Estimates for ideal, clean interfaces

According to ML-predicted r2SCAN+rVV10, SnO2-terminated BaSnO3 (001) covered by Ru (0001) (remark: this method failed a lab check: a work of adhesion's change between two substrates) has a reversible work per unit area to separate the interface into two free surfaces of 2.05 J m-2.
According to ML-predicted r2SCAN+rVV10, a film of SrAg5 (0001) on YCu5 (0001) has a work per unit area to separate the interface into two free surfaces of 2.48 J m-2.
According to ML-predicted r2SCAN+rVV10, a film of CuScO2 (10-10) on NaF (100) has a work per unit area to separate the interface into two free surfaces of 0.6 J m-2.
According to ML-predicted r2SCAN+rVV10, a film of Zr (10-10) on CaTi2O4 (021) has a work per unit area to separate the interface into two free surfaces of 3.37 J m-2.
At the ML-predicted r2SCAN+rVV10 level, Fm-3m ZrB12(100) on P4/nmm TmOI(001) (remark: this method failed a lab check: work of separation) shows a work per unit area to separate the interface into two free surfaces of 0.59 J m-2.
At the ML-predicted r2SCAN+rVV10 level, a film of Na (111) on Nb5Ge3 (101) shows a work per unit area to separate the interface into two free surfaces of 1.33 J m-2.
At the ML-predicted r2SCAN+rVV10 level, a film of ScPt (110) on Ca2ZnN2 (110) (remark: this method failed a lab check: work of separation) shows a work per unit area to separate the interface into two free surfaces of 2.13 J m-2.
At the ML-predicted r2SCAN+rVV10 level, Pm-3m MgAg(100) on R-3m PtCoO2(0001) shows a work per unit area to separate the interface into two free surfaces of 4.6 J m-2.
At the ML-predicted r2SCAN+rVV10 level, P63/mmc Zr(10-11) on P31c Si3N4(10-10) (remark: this method failed a lab check: work of separation) shows a work per unit area to separate the interface into two free surfaces of 3.83 J m-2.
According to ML-predicted r2SCAN+rVV10, a film of Co2Si (001) on Ta2C (01-11) has a work per unit area to separate the interface into two free surfaces of 3.98 J m-2.
At the ML-predicted r2SCAN+rVV10 level, a film of NbIr3 (110) on MgAu (111) shows a work per unit area to separate the interface into two free surfaces of 3.86 J m-2.
According to ML-predicted r2SCAN+rVV10, I4/mcm Pt3Ge(101) on I41/amd BaCu2O2(100) (remark: this method failed a lab check: work of separation) has a work per unit area to separate the interface into two free surfaces of 1.58 J m-2.